Surrogate-model predictions

monoclinic HfO2, Br on O's site next to interstitial Hf | estimated HSE06 | complex binding energy, Br_O(+1) + Hf_i(0) → Br_O–Hf_i(+1) 0.47 eV
zinc-blende GaAs, interstitial C adjacent to a single Sb atom replacing Ga | ML-predicted HSE06 | binding energy (positive if they attract) (Sb_Ga(+2) + C_i(0) → Sb_Ga–C_i(+2)) 0.25 eV
ZnSe (F-43m), Co migration by the interstitial mechanism, zinc-blende, charge 0 | surrogate r2SCAN | migration enthalpy 0.31 eV
bixbyite In2O3, Nb on the In sublattice in the first coordination shell of the Na_i defect | ML-HSE06 | stabilization energy of the pair in Nb_In(+2) + Na_i(+1) → Nb_In–Na_i(+3) -0.62 eV
rhombohedral LaAlO3, F_O-Y_La pair | ML-HSE06 (remark: shallow levels aren't counted) | +2/+1 level relative to the VBM 0 eV
silicon, Pd_Si–V_Si pair, q = 0 | surrogate HSE06 | hopping barrier for long-range diffusion 1.16 eV
α-quartz SiO2, Nb replacing a Si atom next to a F interstitial | ML-HSE06 (remark: shallow levels aren't counted) | thermodynamic charge transition level (-1/-2) from the valence band 6.96 eV
θ-Al2O3, -4 state of the Sr_Al-V_Al pair | ML-predicted HSE06 | diffusion barrier 2.97 eV
4H-SiC (P63mc), first-neighbour pair formed by substitutional Ti on the C site and a single Mg atom replacing Si | surrogate HSE06 | defect-pair binding energy for Mg_Si(-1) + Ti_C(0) → Mg_Si–Ti_C(-1) 1.5 eV
WSe2 (P63/mmc), migration of interstitial Cd, bulk 2H, charge 0 | estimated r2SCAN | migration enthalpy 1.2 eV
beta-Ga2O3 (C2/m), H interstitial next to a Na interstitial | ML-estimated HSE06 | binding energy (positive if they attract) (H_i(+1) + Na_i(+1) + 2 e⁻ → H_i–Na_i(0)) 0.01 eV
2H-AlN, B on Al's site next to Lu on Al's site | ML-predicted HSE06 | fixed-charge binding energy (q = -1) 0.45 eV